According to ML-r2SCAN+rVV10, Fm-3m NaF(100) on P-4m2 CdZnTe2(100) [zincblende (110)] (remark: this method failed a lab check) has a work of separation per unit area of 0.16 J/m2.
At the ML-r2SCAN level, SrReO3 in C2/m shows a me* of 1.99 m0.
According to ML-r2SCAN+rVV10, amorphous Si73Ta27 at 2.244 g/cm³ (remark: a learned potential made the glass) has an E_form of 0.15 eV per atom.
At the ML-HSE06 + SOC level, the Al0.125Ga0.875As0.5625Sb0.4375/In0.625Ga0.375As0.625Sb0.375 heterojunction, (001) orientation, at the in-plane lattice constant of GaSb (remark: this method failed a lab check) shows an electron barrier from Al0.125Ga0.875As0.5625Sb0.4375 into In0.625Ga0.375As0.625Sb0.375 of -0.29 eV.
According to an ML model of a learned potential, a-Ge0.69Ta0.31O1.123N0.688 has a density of 5.27 g/cm³.
According to ML-r2SCAN, La2RuIr3Te4 in P-4m2 has a shear modulus of elasticity of 44.1 GPa.
At the ML-HSE06 level, Pb3Dy14S24 in C2 (remark: 4f levels left out) shows an estimated E_gap of 2.63 eV.
At the ML-r2SCAN level, amorphous SiO2/HfO2 with an oxide layer of 50% Ba and 50% Pm (remark: a learned potential made the glass; this method failed a lab check; the HfO2 is largely crystalline) shows a gate threshold voltage shift of -1.023 V.